About these data: all values are estimated by a machine-learned model of the named method and are neither calculated nor measured. Some random noise has been added.

This section concerns Te substituting for Ge and a single Br atom replacing Ge on neighbouring sites in Ge, whose association energy (energy released on pairing, with all species neutral) in ML-predicted HSE06 is 1.80 eV.
The ML-predicted r2SCAN functional places the segregation energy (energy change on moving the dopant from inside the semiconductor to its most stable interface site) for the Tl/Si(001) interface with a single Au interstitial (remark: an idealized interface) at -2.7 eV.
For the binding energy (neutral pair relative to its separate neutral parts, positive if bound) for a defect pair in La2O3 with interstitial Nb next to one Ag atom in place of a host La atom, the ML-predicted HSE06 value is about 6.25 eV.
With exchange and correlation described by ML-predicted r2SCAN, the interfacial work of separation for B-ended rhenium diboride-type ReB2(0001) covered first with C at 3.9 atoms per nm² and then with Cu(111) (remark: not checked against measurements) is 1.9 J/m².
For a system consisting of NiAl(110) on TiC(110) (rock salt structure) with 13.9 atoms/nm² of S between them (remark: not checked against measurements), the ML-predicted r2SCAN work of adhesion (energy per area to part the interface into relaxed surfaces, leaving the impurity where the energy is lower) is 1.6 J/m².
ML-predicted HSE06 puts the neutral binding energy (referenced to the two isolated neutral defects, positive if pairing is favoured) for a pair of adjacent defects in monolayer WS2 comprising a vacant W site and Sb substituting for S at 1.5 eV.
[ML-predicted r2SCAN+rVV10] The relaxed film-substrate work of separation for Rh(111) on OsO2(101) (rutile structure) with N at 11.3 atoms per nm² between them (remark: this method has passed no lab check, and failed one on pairs that react) is about 0.9 J/m².
With ML-predicted HSE06, the stepwise interstitial binding energy for a single ZnV defect in Ge (Fd-3m) after capturing the Pd_i defect (remark: all defects neutral) is about 3.1 eV.
For the relaxed separation work for the Ir(111)/RuO2(110) (rutile structure) interface with 11.5 O atoms per square nanometre (remark: this method has passed no lab check, and failed one on pairs that react), the ML-predicted r2SCAN+rVV10 value is about 0.4 J/m².
The ML-predicted r2SCAN functional places the relaxed work of adhesion for Sn(100)/SnO(001) (litharge structure) with C at 0.21 monolayer coverage between film and substrate (remark: not checked against measurements) at 0.0 J/m2.
Q: What is the ML-predicted r2SCAN best-site segregation energy (interface minus semiconductor interior) for an extra Cu atom between lattice sites at an interface site in the V3Ge (relaxed from COD 1538974)/SiGe(001) stack (remark: an idealized interface)? A: about -2.50 eV.
Q: What is the ML-predicted r2SCAN relaxed interfacial work of separation for an overlayer of TiN(001) on sinoite-type Si2N2O(110) with 2.4 atoms of O per square nanometre at the buried interface (remark: not checked against measurements)? A: 0.99 J/m².
Within ML-predicted HSE06, the neutral-pair binding energy for Li at an interstitial site directly beside P on the O sublattice in HfZrO4 comes to 2.64 eV.
For Pd on the Si sublattice and one Re atom in place of a host Si atom side by side in SiGe (F-43m), the ML-predicted HSE06 neutral binding energy (referenced to the two isolated neutral defects, positive if pairing is favoured) is 1.1 eV.
The predicted interfacial segregation energy (energy at the preferred interface site, taking the semiconductor interior as zero) for one Li atom in an interstitial position at the Si(110) face beneath a layer of HfOs (remark: an idealized interface), using ML-predicted r2SCAN, is about -0.23 eV.
